Estimates, from a fitted model

# ML-estimated melting point T_m [kelvin]; ML-estimated Debye temperature Θ_D [K]
TbSI 1654 168
Cd₂BiPO₆ (#36) 1284 318
InClO 1362 242
Cr₂Ga₂Gd₂O₉ 2174 530
SiMn₂ 1528 554
Ag₂CdSiS₄ 1206 230
SrSi₃ 1228 414
Sn₀.₇₅Te₀.₂₅Br₂ 508 121